Estimated by a model fitted to DFT

When F on O's site next to Li on Al's site in alpha-Al2O3 is calculated with ML-estimated HSE06, the binding energy for F_O(+1) + Li_Al(0) → F_O–Li_Al(+1) is 0.86 eV.
When Ti occupying one Ga site in the first coordination shell of substitutional Mn on the Ga site in wurtzite GaN is calculated with ML-estimated HSE06, the Fermi-level-dependent binding energy at the valence band's top is -0.72 eV.
When the 1NN complex of a vacancy left by a missing O atom with W substituting for Hf in HfO2 (Pca21) is calculated with surrogate HSE06, the charge-conserving binding energy for W_Hf(+1) + v_O(+2) → W_Hf–v_O(+3) is 0.13 eV.
We ran ML-HSE06 on one Fe atom in place of a host Si atom and the Ag_Si substitutional defect side by side in alpha-quartz SiO2 (P3221) and found that its energy released by the reaction Ag_Si(-3) + Fe_Si(-1) → Ag_Si–Fe_Si(-4) is -1.85 eV.
We ran surrogate HSE06 on one Li atom in an interstitial position and Au occupying one Ge site side by side in zinc-blende SiGe (F-43m) (an ordered alloy) and found that its neutral-state association energy is 1.38 eV.
We ran estimated HSE06 on Al on C's site next to Sc on Si's site in 4H-SiC and found that its fixed-charge binding energy for Al_C(+1) + Sc_Si(-1) → Al_C–Sc_Si(0) is 1.12 eV.
When La on Ga's site next to interstitial K in InGaZnO4 (P2/m) (an ordered alloy) is calculated with estimated HSE06, the pair binding energy for a Fermi level at the conduction band's bottom is 0.16 eV.
When Ba on Hf's site next to Ta on Hf's site in HfZrO4 (Pc) (an ordered alloy) is calculated with estimated HSE06, the binding energy (positive if they attract) (Ba_Hf(-2) + Ta_Hf(0) → Ba_Hf–Ta_Hf(-2)) is 0.18 eV.
We ran surrogate HSE06 on the first-neighbour pair formed by a single Zr vacancy and Ag substituting for Zr in monoclinic ZrO2 and found that its binding energy (positive if they attract) (Ag_Zr(-3) + v_Zr(-4) → Ag_Zr–v_Zr(-7)) is -1.38 eV.
We ran ML-estimated HSE06 on an extra, interstitial Fe atom paired with interstitial O in silicon and found that its binding energy of the pair in charge state 0 is 0.43 eV.
We ran ML-predicted HSE06 on a Ba_Y substitution paired with Cl in place of one O atom in cubic Y2O3 (Ia-3) and found that its reaction energy gain for Ba_Y(-1) + Cl_O(+1) → Ba_Y–Cl_O(0) is 0.63 eV.